These calculated values have been blurred a little, so none is exact.

If you need the ideal work of separation for the nickel germanide (011) (MnP structure)–lithium (110) interface (remark: this method failed its lab check), approximate r2SCAN+rVV10 gives about 2.74 J m⁻².
Next is the N_O-Al_Hf associate in monoclinic hafnium dioxide (P21/c), where approximate HSE06 puts the binding energy Eb (positive = bound) for neutral pair from neutral constituents at 2.17 eV.
For W Σ3(112) with substitutional Si at the expanded GB site, the average segregation energy per defect expected from approximate HSE06 (Ansatz, on a learned potential's structure, mesh ang: 24) is -0.40 eV.
Density functional theory with approximate r2SCAN+rVV10 with HSE06 band edges puts the hole injection barrier for NdCd (100) on top of strontium pyroniobate (010) (remark: this method failed a lab check: a barrier's change between two metals on one substrate; 4f levels left out) at 4.4 eV.
The approximate HSE06 functional places the migration barrier for 3D diffusion for Li migration by the interstitial mechanism in CaF2 (Fm-3m, fluorite-type, charge +1) at 0.8 eV.
Checked the approximate r2SCAN+rVV10 with HSE06 band edges CBM of Mo0.75W0.25Te2 relative to MgAl2Se4 for monolayer Mo0.75W0.25Te2 stacked on monolayer MgAl2Se4 and got about -0.1 eV.
For the binding energy Eb (positive = bound) for (Mg_In–S_P)[0] from Mg_In[-] + S_P[+] of the S_P-Mg_In associate in ZB indium(III) phosphide, approximate HSE06 yields 0.82 eV.
